# Surrogate-model predictions for possibly hypothetical materials (not simulated directly)

Calculations on Ge (110) contacted by Hf2Ga with ML-r2SCAN yield an interface energy of 0.25 J/m².